Machine-learning estimates, not calculations

According to surrogate r²SCAN+rVV10, Pnma Ni2Si(001) on Immm Sr2PdO3(001) (remark: this method failed a lab check: work of separation) has a work of separation of 1.6 J/m². According to surrogate r²SCAN+rVV10, Ta2AlC(0001) [P63/mmc]/Gd3GaO6(110) [Cmc21] (remark: this method failed a lab check: work of separation) has a work of separation of 2 J/m². According to surrogate r²SCAN+rVV10, Fd-3m SrPd2(110) on Pbca ZnAs(010) (remark: this method failed a lab check: work of separation) has a work of separation of 2.1 J/m². At the surrogate r²SCAN+rVV10 level, YPt2(110) [Fd-3m]/PrHg(110) [Pm-3m] shows a work of separation of 2.8 J/m². At the surrogate r²SCAN+rVV10 level, BaTiO3(110) [P4mm]/LiI(100) [Fm-3m] shows a work of separation of 0.7 J/m². According to surrogate r²SCAN+rVV10, TiSi2(001) [Cmcm]/Ti2O(01-11) [P-3m1] has a work of separation of 3.3 J/m². According to surrogate r²SCAN+rVV10, Ag2O(110) [Pn-3m]/Cu3TaS4(110) [P-43m] has a work of separation of 1.3 J/m². According to surrogate r²SCAN+rVV10, the La(001)–NiSi2(111) interface (remark: this method has passed no lab check, and failed one on pairs that react) has a work of separation of 2.9 J/m². At the surrogate r²SCAN+rVV10 level, Pm-3m YbIn(111) on Pmmn Cu3Sn(100) shows a work of separation of 2.1 J/m². According to surrogate r²SCAN+rVV10, NiS(02-21) [R3m]/Co2FeSi(111) [Fm-3m] has a work of separation of 3.3 J/m². At the surrogate r²SCAN+rVV10 level, LaSn3(100) [Pm-3m]/Na(100) [Im-3m] shows a work of separation of 0.9 J/m². According to surrogate r²SCAN+rVV10, YH2(111) [Fm-3m]/AlF3(0001) [R-3c] (remark: this method failed a lab check: work of separation) has a work of separation of 0.7 J/m². At the surrogate r²SCAN+rVV10 level, Cmcm CrB(010) on Pm-3m SrTl(100) shows a work of separation of 2.9 J/m². According to surrogate r²SCAN+rVV10, Fm-3m NiSi2(110) on P4/mmm TaRu(101) has a work of separation of 4.3 J/m². According to surrogate r²SCAN+rVV10, Fd-3m HfMo2(110) on Pm-3m PdCu3(110) has a work of separation of 4.6 J/m². According to surrogate r²SCAN+rVV10, RbBr(110) [Fm-3m]/HfO2(101) [P42/nmc] has a work of separation of 0.5 J/m². At the surrogate r²SCAN+rVV10 level, Pm-3m ScPd3(110) on C2/m Ti8Se3(001) shows a work of separation of 3.4 J/m². At the surrogate r²SCAN+rVV10 level, Cu3Al(001) [Pmmn]/LaMg(111) [Pm-3m] shows a work of separation of 2.5 J/m². At the surrogate r²SCAN+rVV10 level, LaZn(100) [Pm-3m]/Ti2AlN(0001) [P63/mmc] shows a work of separation of 3.5 J/m². At the surrogate r²SCAN+rVV10 level, TiPtSn(100) [F-43m]/SrS(100) [Fm-3m] shows a work of separation of 1.1 J/m². According to surrogate r²SCAN+rVV10, TiAl(101) on TiN(110) (rock salt structure) (remark: this method has passed no lab check, and failed one on pairs that react) has a work of separation of 3.5 J/m². According to surrogate r²SCAN+rVV10, P63/mmc Pt2B(10-10) on Fm-3m LiI(110) (remark: this method failed a lab check: work of separation) has a work of separation of 0.6 J/m². At the surrogate r²SCAN+rVV10 level, Li2Te(111) [Fm-3m]/SrZn2P2(0001) [P-3m1] shows a work of separation of 0.5 J/m². At the surrogate r²SCAN+rVV10 level, the Y(0001)–NiSi(210) interface (remark: this method has passed no lab check, and failed one on pairs that react) shows a work of separation of 3.3 J/m².